ML estimates for materials that may not exist:

Calculations on trigonal W4Na2K3Cs3O16 (space group P-3m1, #164) (at 300 K) with ML-r²SCAN yield a lattice contribution to thermal conductivity in the isotopically pure limit of 0.6 W/mK.
Calculations on triclinic C6H7N2NaO6 (space group P-1, #2) with ML-r²SCAN+rVV10 yield a K0 of 23 GPa.
Calculations on a-Se0.48Ge0.41Te0.11 with ML-r²SCAN (remark: a learned potential made the glass) yield a zero-frequency dielectric constant of 15.
With ML-GGA-PBEsol, we obtain for the (100) surface of Y3CuN (space group Cmcm) a surface energy per unit area of 1.2 J/m2.
Calculations on monolayer α-In2Se3 (tetrahedral In down) on Ir(110) with ML-r²SCAN+rVV10 with HSE06 band edges (remark: this method failed a lab check) yield a barrier height ΦBn of 0.1 eV.
Calculations on tetragonal Al2Ni4GeSi (space group P4/mmm, #123) with ML-r²SCAN yield a K0 of 184 GPa.
With ML-r²SCAN+rVV10, we obtain for cubic BeS(110)/orthorhombic Rh2O3(001) (remark: this method failed a lab check) a work of separation per unit area of 1.7 J/m2.
Calculations on Rb2GeO3 (space group Immm) with ML-r²SCAN yield a K0 of 39 GPa.
Calculations on KMg4Be3AuSe8 (space group P-1) with ML-r²SCAN+rVV10 yield an effective hole mass of 1.1 m_0.
With ML-HSE06+SOC, we obtain for Mg0.625Zn0.375S/GaAs, strained to GaAs (001) (remark: this method failed a lab check) a CBM of the second layer relative to the first layer of -0.4 eV.
Calculations on orthorhombic Hg3Mg2Cs6Fr4Cl5 (space group Fmm2, #42) with ML-r²SCAN+rVV10 yield a predicted bandgap of 0.0 eV.
Calculations on hexagonal V3Al2Mg24P2O35 (space group P6_3mc, #186) with ML-r²SCAN yield a predicted bandgap of 0.3 eV.
Calculations on Fd-3m SrPd2(100) on P42/mnm IrO2(100) with ML-r²SCAN+rVV10 (remark: this method failed a lab check) yield a work of separation per unit area of 2.8 J/m2.
Calculations on Immm Na2PtO2(001) on C2/c HoNbO4(22-1) with ML-r²SCAN+rVV10 (remark: this method failed a lab check) yield a work of separation per unit area of 1.1 J/m2.
Calculations on SrCeS3 (space group Pnma) with ML-r²SCAN and r²SCAN+rVV10 yield an εs of 22.
Calculations on monoclinic O8H8Cl2CoP4S2 (space group C2/c, #15) with ML-r²SCAN+rVV10 yield an effective hole mass of 13 m_0.
With ML-r²SCAN, we obtain for the (101) surface of monoclinic Mo2YCsO8 (space group P2/c, #13) (from the bulk band edges) an E_vac − E_VBM of 7.6 eV.
With ML-r²SCAN, we obtain for the (001) surface of orthorhombic AgMgSr2 (space group Amm2, #38) a WF of 2.5 eV.
With ML-r²SCAN+rVV10 with HSE06 band edges, we obtain for Ru(0001) on ZnAl2O4(001) (spinel structure) a barrier height ΦBn of 2.7 eV.
Calculations on NaSbO3/SrTi0.25Ge0.75O3 on SrTi0.25Ge0.75O3(001) with an ML model of a dielectric-dependent hybrid+SOC (remark: this method failed a lab check) yield a CBM of the second layer relative to the first layer of 1.7 eV.
Calculations on orthorhombic BaCSi3O9 (space group Pmc2_1, #26) with ML-HSE yield a clamped-ion dielectric permittivity ε(∞) of 2.5.
With ML-HSEsol, we obtain for CaAl2HfN4 (space group Pc) a predicted bandgap of 4.3 eV.
Calculations on the HfNi2Ga/ZnO(0001) contact with ML-r²SCAN with HSE06 band edges (remark: this method failed a lab check) yield a barrier height ΦBn of -0.9 eV.
Calculations on triclinic Rh6Pd3CrV (space group P1, #1) with ML-r²SCAN yield a modulus of rigidity (G) of 99 GPa.
Calculations on hexagonal Hg3Zn2Ca10N3O2 (space group P6_3/mmc, #194) with ML-r²SCAN yield a Drude plasma energy ħΩ_p of 2.2 eV.
Calculations on triclinic C24H38Cu4I6F4Se4 (space group P-1, #2) with ML-r²SCAN+rVV10 yield a heat of formation of -0.2 eV per atom.
With ML-r²SCAN+rVV10 with HSE06 band edges, we obtain for the WSi2(110)–MoSe2 monolayer interface (remark: this method failed a lab check) a barrier height ΦBn of 0.6 eV.
Calculations on Hf on In's site in InAl3As4 (space group P-43m) (in the growth that favours it most) with ML-r²SCAN with HSE06 band edges (remark: further charges may be stable) yield a formation energy with the Fermi level at midgap of 1.8 eV.
With ML-r²SCAN, we obtain for hexagonal Mo9V4N14 (space group P6_3/m, #176) a modulus of rigidity (G) of 210 GPa.
Calculations on K0.5Ag0.5TaO3/LaScO3 on Sr0.5Pb0.5Zr0.5Sn0.5O3(001) with an ML model of a dielectric-dependent hybrid+SOC (remark: this method failed a lab check) yield a VBM of the first layer relative to the second layer of 0.3 eV.
With ML-r²SCAN, we obtain for the V_Ag^0 defect in trigonal GaAgPo2 (space group P3m1, #156) (Ag-rich) a formation enthalpy of 0.0 eV.
Calculations on the Na_Rb defect in tetragonal NaRbS (space group P4/nmm, #129) with ML-HSE (remark: further charges may be stable) yield a charge-state transition level (0/-) referenced to the VBM of 3.7 eV.